## Bi₈ZrP₇S₂₄ in P1
ML-r²SCAN+rVV10 results
energy of formation: -0.40 eV/atom

## Rh₇IrAl₈ (011̄5) in R3m
ML-r²SCAN results
surface energy: 2.12 J/m2